# Machine-learning estimates for materials that may not exist (not first-principles results)

At the ML-r2SCAN meta-GGA level, the (102) surface of Ru4PtGa5 (#123) shows a WF of 4.8 eV.
At the ML-r2SCAN meta-GGA level, CaBi2O4 (C2/m) shows an ε(0) of 26.
According to ML-r2SCAN+rVV10, the (111) surface of Cu2Te3 (#43) has a surface energy of 0.3 J/m².
At the ML-HSE06 hybrid DFT level, Ca2AuAsTe5 (Cmc21) shows an estimated band gap of 0.4 eV.
According to ML-r2SCAN+rVV10 with HSE06 band edges, 1L-BiOCl in contact with NiSi2(111) (remark: this method failed a lab check) has a Schottky barrier Φ_n of -0.1 eV.
According to ML-r2SCAN+rVV10 with HSE06 band edges, a Sb dopant on a Te site (SbTe) in La2Ta3Al2Ag13Te20 (#4) (remark: further charges may be stable) has a (−1/0) level relative to the valence band maximum of 0.2 eV.
At the ML-r2SCAN meta-GGA level, Li2C (#166) shows an unscreened plasma frequency of 4.8 eV.
At the ML-r2SCAN meta-GGA level, the (310) surface of CoP (#136) shows a WF of 5.2 eV.
According to ML-r2SCAN+rVV10 with HSE06 band edges, a Cmce BaSiN2(010)/Fm-3m NaBr(110) heterostructure, coincidence cell 2 has a valence-band edge of BaSiN2 above that of NaBr of 3.1 eV.
According to ML-r2SCAN meta-GGA, the (11-23) surface of Er3AlO (#146) has a WF of 3.4 eV.
At the ML-r2SCAN meta-GGA level, Fr4LiMgAg2Br5F4 (P-1) shows an average electron effective mass of 0.4 mₑ.
According to ML-r2SCAN+U+rVV10, the (11-1) surface of Fe5Te2I8 (#8) has an ionization potential (IP) of 5.7 eV.